Properties predicted by machine learning for materials that may not exist.

When V_Al^× in Ni14CuZn2Al21 in P-3m1 (Al-rich conditions) is calculated with ML-DFT-r2SCAN, the E_form is 1.72 eV.